Calculated results with some random noise added

With approximate HSE06, we obtain for the Ge_Si-O_i complex in alpha-quartz SiO2 (space group P3221) a fixed-charge binding energy (q = -1) of 0.45 eV.
With approximate HSE06, we obtain for the W_Hf-O_i pair in monoclinic HfO2 (space group P21/c) (remark: the host may rearrange around W_Hf–O_i(-4)) a binding energy (positive if they attract) (W_Hf(-1) + O_i(-2) + e⁻ → W_Hf–O_i(-4)) of -0.15 eV.